Rough figures, taken from calculations and perturbed at random.

The ε(2+/+) − E_v obtained with approximate HSE for the (Ti_In–Zn_In) defect complex in bixbyite In2O3 (remark: the host may rearrange around Ti_In–Zn_In(+2)) is about 0.28 eV.
Note on h-BN monolayer contacted by NbS2: electron barrier height with approximate r2SCAN+rVV10 with HSE06 band edges is 5.10 eV.
For the energy of segregation per defect of a Σ13(320) Rh grain boundary with N substituted at the tight site, approximate r2SCAN (VASP, on a learned potential's structure, coarse mesh) yields about -0.21 eV.
For the binding energy E_b (energy cost of separating the pair) for Zr_Si× + O_i× → (Zr_Si–O_i)× for Zr on Si's site next to interstitial O in alpha-quartz SiO2 (P3221), the approximate PBE0 value is about 0.66 eV.
For Si in place of Ga or In at the interface of In0.25Ga0.75As on GaAs(001) (0.78×10¹⁴ per cm²), the E(solute at interface) − E(solute in bulk GaAs) expected from approximate r²SCAN is about -0.04 eV.
Next is the (C_O–C_O) defect complex in β-Ga2O3 (remark: C_O–C_O(+4) may not be converged; the host may rearrange around C_O–C_O(+4)), where approximate HSE puts the metastable E_c − ε(5+/4+) at 4.0 eV.
Approximate HSE | Mg migration by the interstitial mechanism in HfO2 (P21/c, monoclinic, charge +2) | E_mig within the (-1 0 2) plane | about 2.83 eV
The short answer is that the approximate r²SCAN upper-bound estimate of the three-dimensional migration energy barrier for C_i diffusion in ZnO (#186, wurtzite, +2 charge state) is about 1.22 eV.
Note on N_i diffusion in Ir (#225, fcc): ΔE_m for 3D migration with approximate r²SCAN is about 2.43 eV.
Within approximate HSE, the E_c − ε(+/0) for the (Al_C–P_C) defect complex in C (#227) comes to 4.8 eV.
For B for Si in plane 4 (site 1, with 4 Si as neighbours) at a contact of amorphous Ti0.50Si0.50 on Si, sample 5, the electron SBH shift at the approximate r2SCAN (Ansatz, on VASP's structure) level of theory is 0.5 eV.
